At the ML-r²SCAN+rVV10 level, the SnF4 bilayer (remark: this method failed a lab check) shows a work of separation of 0.47 J/m².
According to ML-r²SCAN+rVV10, bilayer TiZrSe6 (remark: this method failed a lab check) has a work of separation of 0.34 J/m².
At the ML-r²SCAN+rVV10 level, the InSe bilayer (remark: this method failed a lab check) shows a work of separation of 0.24 J/m².
At the ML-r²SCAN+rVV10 level, the Pb2GeTe4 bilayer (remark: this method failed a lab check) shows a work of separation of 0.31 J/m².
According to ML-r²SCAN+rVV10, the AgInBr4O12 bilayer (remark: this method failed a lab check) has a work of separation of 0.57 J/m².
According to ML-r²SCAN+rVV10, the NbFeTe4 bilayer (remark: this method failed a lab check) has a work of separation of 0.36 J/m².
At the ML-r²SCAN+rVV10 level, the TaNi2S2 bilayer (remark: this method failed a lab check) shows a work of separation of 0.38 J/m².
According to ML-r²SCAN+rVV10, the VF4 bilayer (remark: this method failed a lab check) has a work of separation of 0.27 J/m².
According to ML-r²SCAN+rVV10, the TaTeSe bilayer (remark: this method failed a lab check) has a work of separation of 0.38 J/m².
At the ML-r²SCAN+rVV10 level, the CuCl(OH) bilayer (remark: this method failed a lab check) shows a work of separation of 0.45 J/m².
At the ML-r²SCAN+rVV10 level, the TiOCl bilayer (remark: this method failed a lab check) shows a work of separation of 0.22 J/m².
At the ML-r²SCAN+rVV10 level, the FePSe4 bilayer (remark: this method failed a lab check) shows a work of separation of 0.26 J/m².
At the ML-r²SCAN+rVV10 level, the CdCl2 bilayer (remark: this method failed a lab check) shows a work of separation of 0.18 J/m².
According to ML-r²SCAN+rVV10, bilayer SnNBr (group 59) (remark: this method failed a lab check) has a work of separation of 0.23 J/m².
According to ML-r²SCAN+rVV10, the Nb3SeBr7 bilayer (remark: this method failed a lab check) has a work of separation of 0.25 J/m².
At the ML-r²SCAN+rVV10 level, the Nb2PdSe6 bilayer (remark: this method failed a lab check) shows a work of separation of 0.35 J/m².
According to ML-r²SCAN+rVV10, bilayer ThNBr (group 59) (remark: this method failed a lab check) has a work of separation of 0.37 J/m².
According to ML-r²SCAN+rVV10, bilayer PbF4 (remark: this method failed a lab check) has a work of separation of 0.44 J/m².
At the ML-r²SCAN+rVV10 level, the Hf3Se2 bilayer (remark: this method failed a lab check) shows a work of separation of 0.50 J/m².
According to ML-r²SCAN+rVV10, bilayer PdS (remark: this method failed a lab check) has a work of separation of 0.50 J/m².
According to ML-r²SCAN+rVV10, the HfNI bilayer (remark: this method failed a lab check) has a work of separation of 0.28 J/m².
At the ML-r²SCAN+rVV10 level, the Nb2CuTe4 bilayer (remark: this method failed a lab check) shows a work of separation of 0.41 J/m².
According to ML-r²SCAN+rVV10, the Nb3RhSe8 bilayer (remark: this method failed a lab check) has a work of separation of 0.36 J/m².
According to ML-r²SCAN+rVV10, the AlGeTe bilayer (remark: this method failed a lab check) has a work of separation of 0.24 J/m².